Machine-learning estimates, not calculations

Crystal	System	Theory	Remark	CBM-referenced depth of ε(0/-1) [eV]
monoclinic HfO2	Nb_Hf-Cr_i pair	ML-estimated HSE06	shallow levels aren't counted	1.25